According to ML-r²SCAN+rVV10, CsAu₂Ti₂Te₈ [Cm] has an elastic modulus (E) of 27.3 GPa.
At the ML-revTPSS level, SrSiTeO6 [P312] shows a predicted direct gap Eg^dir of 4.02 eV.
According to ML-DFT-r2SCAN, AcPt₂In₄ [Pnma] has an optical reflectivity R at 650 nm of 57.8 %.
At the ML-r²SCAN+rVV10 level, SrHf8S16 [P-3m1] shows a product of resistivity and mean free path of 38.3 ×10⁻¹⁶ Ω m².
At the ML-r²SCAN shifted to the HSE06 gap level, BaSrScAgO₄ [C2/c] shows a birefringence at a wavelength of 589 nm of 0.064.
According to ML-DFT-r2SCAN, K2AsPN4 [C2/c] has an energy difference between the first and second conduction bands of 0.45 eV.
According to ML-DFT-r2SCAN, ZnV₂O₄ [Fd3̄m] (at T = 300 K) has an anharmonic linewidth/frequency (heat-capacity-weighted, %) of 0.90.
At the ML-DFT-r2SCAN level, AgAsSO₆ [P312] shows an effective mass of conduction electrons within the a–b plane of 0.43 m_e.